# Neural-network predictions (not simulated directly)

With ML-r2SCAN shifted to the HSE06 gap, we obtain for TlNB2O6 (Pna2_1) an index of refraction n for 589 nm light of 1.79. Calculations on PaLaSr2O6 (P2_1/c) with ML-r2SCAN shifted to the HSE06 gap yield a birefringence at 589 nm of 0.0240. With ML-r2SCAN, we obtain for InRbH4 (I4_1/a) a mean atomic volume of 18.7 Å³/atom. With ML-r2SCAN, we obtain for Sc4AsSe3 (I4/mmm) an interband contribution to ε2 at 2 eV of 2.19.